# A fitted model's guesses for known or invented materials

compound & symmetry & case & method & c-axis lattice thermal conductivity [W/(m·K)] \\
\hline
orthorhombic CaAl$_{2}$Ge$_{2}$Te$_{3}$Se$_{4}$ & #62 & at T = 300 K & ML-DFT-r2SCAN & 0.87 \\
monoclinic Ag$_{2}$MgTe$_{3}$ & #9 & at T = 300 K & ML-r2SCAN+rVV10 & 1.01 \\
NiZrTeO6 & P-31c & at 300 K & ML-r2SCAN+U & 3.9 \\
rhombohedral Ba$_{4}$PtO$_{6}$ & #167 & at T = 300 K & ML-DFT-r2SCAN & 3.51 \\